## HfAl3/AlP(110) interface
ML-r2SCAN with HSE06 band edges results
remark: this method failed a lab check
Schottky barrier Φ_n: 0.59 eV

## TaPd3/F-terminated diamond(110) interface
ML-r2SCAN with HSE06 band edges results
remark: this method failed a lab check
Schottky barrier Φ_n: 0.78 eV

## Nb3Sb/Si(111) interface, with La segregated at the interface
ML-r2SCAN with HSE06 band edges results
remark: this method failed a lab check
Schottky barrier Φ_n: 0.27 eV

## PtAl2/CdZnTe2(001) interface
ML-r2SCAN with HSE06 band edges results
remark: this method failed a lab check
Schottky barrier Φ_n: 0.69 eV